Surrogate-model predictions

| crystal | space group | system | theory | result |
|---|---|---|---|---|
| β-Ga2O3 | C2/m | C on O's site next to Y on Ga's site | ML-hybrid DFT (HSE06) | binding energy E$_b$ for (C$_{\mathrm{O}}$-Y$_{\mathrm{Ga}}$)$^{•••}$ from C$_{\mathrm{O}}^{•••}$ + Y$_{\mathrm{Ga}}^{×}$ (positive means attraction) 0.01 eV |
| quartz (silica) | P3$_2$21 | C$_{\mathrm{i}}$–Si$_{\mathrm{O}}$ | surrogate hybrid DFT (HSE06) | binding energy E$_b$ for (Si$_{\mathrm{O}}$-C$_{\mathrm{i}}$)$^{•}$ from Si$_{\mathrm{O}}^{×}$ + C$_{\mathrm{i}}^{•}$ (positive means attraction) 4.66 eV |
| ZnO (zinc oxide) | - | Sc$_{\mathrm{Zn}}$–F$_{\mathrm{O}}$ | ML-hybrid DFT (HSE06) | binding energy E$_b$ for E$_F$ at midgap (positive means attraction) -0.66 eV |
| GaAs (gallium arsenide) | - | Hf$_{\mathrm{Ga}}$–B$_{\mathrm{Ga}}$ | ML-estimated hybrid DFT (HSE06) | binding energy E$_b$ for E$_F$ at midgap (positive means attraction) 0.03 eV |
| 2H-WS2 | P63/mmc | Ba on W's site next to Re on W's site | estimated hybrid DFT (HSE06) | binding energy E$_b$ for (Ba$_{\mathrm{W}}$-Re$_{\mathrm{W}}$)$^{•}$ from Ba$_{\mathrm{W}}^{×}$ + Re$_{\mathrm{W}}^{•}$ (positive means attraction) 0.42 eV |
| AlN (aluminum nitride) | - | Mg$_{\mathrm{Al}}$–Fe$_{\mathrm{Al}}$ | estimated hybrid DFT (HSE06) | binding energy E$_b$ for neutral pair from neutral constituents (positive means attraction) 0.5 eV |
| C | Fd-3m | P on C's site next to interstitial H | ML-predicted hybrid DFT (HSE06) | binding energy E$_b$ for (P$_{\mathrm{C}}$-H$_{\mathrm{i}}$)$^{••}$ from P$_{\mathrm{C}}^{•}$ + H$_{\mathrm{i}}^{•}$ (positive means attraction) -1.22 eV |
| HfSiO$_4$ (hafnium silicate) | I4$_1$/amd | Zn$_{\mathrm{Hf}}$–B$_{\mathrm{Si}}$ | surrogate hybrid DFT (HSE06) | binding energy E$_b$ for (B$_{\mathrm{Si}}$-Zn$_{\mathrm{Hf}}$)$^{•}$ from B$_{\mathrm{Si}}^{•}$ + Zn$_{\mathrm{Hf}}^{×}$ (positive means attraction) 0.99 eV |